Values estimated by a neural network for possibly hypothetical materials

| crystal | space group | functional | VBM depth below vacuum [eV] |
|---|---|---|---|
| monoclinic MgCs2Cl4(10-1) surface | P21/m | ML-r²SCAN+rVV10 | 6.52 |